Rough figures, taken from calculations and perturbed at random

{"formula": "silicon", "case": "nearest-neighbor pair of an extra, interstitial Na atom and substitutional B on the Si sublattice", "xc": "approximate HSE06", "neutral complex dissociation energy [eV]": 1.62}
{"formula": "α-Al2O3", "case": "C on the O sublattice directly beside the Ga_Al substitutional defect", "xc": "approximate HSE06", "energy released by the reaction C_O(+2) + Ga_Al(0) → C_O–Ga_Al(+2) [eV]": 0.32}
{"formula": "InGaZnO4", "sg": "P2/m", "case": "migration of interstitial Hf, ordered crystalline, charge +4", "xc": "approximate r2SCAN", "remark": "In r2SCAN a form with the displaced host atom further from the guest, or the host further rearranged, lies up to 0.9 eV below the lowest compact form", "migration barrier (along [0 1 0]) [eV]": 1.73}
{"formula": "Ir", "sg": "Fm-3m", "case": "Mn_Ir + V_Ir complex, fcc", "xc": "approximate r2SCAN", "migration barrier (in all three dimensions) [eV]": 2.87}